Surrogate-model predictions

- rhombohedral LaAlO3 in R-3c, Ca on La's site next to Zn on La's site: surrogate hybrid DFT (HSE06) pairing energy (positive if bound) for Ca_La^{•} + Zn_La^{•} ⇌ (Ca_La-Zn_La)^{••} 0.56 eV
- gallium antimonide, Ga–Ti defect pair (Ga_Sb–Ti_Ga): ML-predicted hybrid DFT (HSE06) pairing energy (positive if bound) for neutral defects 1.22 eV
- cubic scandium oxide, Hf–Te defect pair (Hf_Sc–Te_O): estimated hybrid DFT (HSE06) pairing energy (positive if bound) for Hf_Sc^{•} + Te_O^{×} ⇌ (Hf_Sc-Te_O)^{•} 0.23 eV
- magnesium oxide, B–Co defect pair (B_Mg–Co_i): estimated hybrid DFT (HSE06) pairing energy (positive if bound) for B_Mg′ + Co_i′ ⇌ (B_Mg-Co_i)′′ 2.73 eV
- cubic yttrium oxide, H–Mn defect pair (H_i–Mn_i): surrogate hybrid DFT (HSE06) pairing energy (positive if bound) for neutral defects 2.63 eV
- wurtzite AlN in P63mc, Ta on Al's site next to Y on Al's site: surrogate hybrid DFT (HSE06) pairing energy (positive if bound) for Ta_Al^{•} + Y_Al^{×} ⇌ (Ta_Al-Y_Al)^{•} 0.27 eV
- theta-alumina, Cd–In defect pair (Cd_Al–In_Al): surrogate hybrid DFT (HSE06) pairing energy (positive if bound) for Cd_Al^{•} + In_Al^{×} ⇌ (Cd_Al-In_Al)^{•} 0.04 eV
- IGZO in P2/m, Re–Ta defect pair (Re_Ga–Ta_In), atomically ordered alloy: ML-estimated hybrid DFT (HSE06) pairing energy (positive if bound) for E_F at midgap -1.22 eV